Predictions of a model fitted to DFT for materials that may not exist (not first-principles results):

ML-r²SCAN run on MgCr₄S₈ (space group R3̄m) finished: elastic shear modulus = 34.0 GPa
ML-r²SCAN run on Sc₂CN(311̄) (space group C2/m) finished: vacuum work function = 3.19 eV
ML-r2SCAN with HSE06 band edges run on C₁₃H₁₂N₄O₂ (space group P1̄), substitutional Al on the C site (remark: further charges may be stable) finished: trap level E_t − E_v (-/0) = 2.20 eV
ML-HSE run on Pt₂SnS₆ (space group C2/m), substitutional N on the S site (remark: further charges may be stable) finished: trap level E_t − E_v (0/+) = 0.14 eV